Estimates, from a fitted model

# ML-estimated hardness [HV]; ML-estimated energy of formation [eV/atom]; ML-estimated Debye temperature [kelvins]
Sc1.89Cr0.11O3 1204 -3.8 682
TaN0.2P0.8O 1260 -1.8 402
AgO1.86S0.01 416 0.04 297
CaGeN2 1035 -0.8 515
Gd4Al3Ge3Pd12 464 -0.9 239
K2TeO2 191 -1.5 247
Sr2MgP2O8 518 -3.2 473
SmCoZr2 (#38) 364 -0.21 219
SrFeSi 497 -0.36 283
Y2W3S12 224 -1.0 201
CaLuAgS3 229 -1.8 264
HfPdGe (#186) 540 -0.9 334
SrHoAuS3 (#62) 234 -1.8 228
Sc2Se3 353 -1.9 297
ErAl13 309 -0.15 433
Fe3Gd2Si5 832 -0.62 437
DyFeB4 1944 -0.62 726
KCeEuS3 188 -2.2 241
Yb3.5Al1.5Si4 588 -0.64 303
Zr1.84C0.16Ga3 (#43) 612 -0.65 362
Ta0.75Nb0.25Te0.9 248 -0.42 185
Au0.92Cu0.08 134 0.01 173
Al2.7821In0.1464Ni2.0495Fe0.022 1334 -0.56 546
NaGe2Se4 132 -0.57 175